A fitted model's guesses.

ML-r²SCAN run on RuOsIr3 in Cm finished: lowest plasma frequency = 7.02 eV
ML-r²SCAN run on Bi2Pd4Ba in I4/mcm finished: lowest plasma frequency = 3.51 eV
ML-r²SCAN run on Ga2Pt3Zn in P6/mmm finished: lowest plasma frequency = 3.66 eV
ML-r²SCAN run on Ga2AlBa in R-3m finished: lowest plasma frequency = 2.87 eV
ML-r²SCAN run on Zn4BiNi7 in P-1 finished: lowest plasma frequency = 3.01 eV
ML-r²SCAN run on ZnLa5 in P4/mmm finished: lowest plasma frequency = 1.81 eV
ML-r²SCAN+rVV10 run on Ru2La3 in I4/mmm finished: lowest plasma frequency = 3.28 eV
ML-r²SCAN run on Mg2YCa3 in Cmmm finished: lowest plasma frequency = 2.26 eV
ML-r²SCAN run on Ti3ZrN2P2 in P3m1 finished: lowest plasma frequency = 2.57 eV
ML-r²SCAN run on Mg2Co2Zn in C2/c finished: lowest plasma frequency = 2.65 eV
ML-r²SCAN+rVV10 run on Hf4Y3Ba3Te15 in C2/m finished: lowest plasma frequency = 0.52 eV
ML-r²SCAN run on Sn4ZnAg3Ba2 in C2 finished: lowest plasma frequency = 3.05 eV